amorphous Ge68Ga27Al5 oxide; ML-r²SCAN+rVV10 (remark: a learned potential made the glass); density 4.1 g/cm3